## InGa<sub>2</sub>N<sub>3</sub> (Cc), (010) surface plane
ML-r2SCAN results
ionization energy: 5.59 eV

## K<sub>6</sub>La<sub>6</sub>U<sub>3</sub>AgS<sub>20</sub> (P-1), (1-13) surface plane
ML-r2SCAN+rVV10 results
ionization energy: 4.35 eV

## TlAcSeS (R3m), (10-11) surface plane
ML-r2SCAN+rVV10 results
ionization energy: 4.88 eV

## K<sub>2</sub>BeVO<sub>4</sub> (F-43m), (110) surface plane
ML-r2SCAN results
ionization energy: 2.29 eV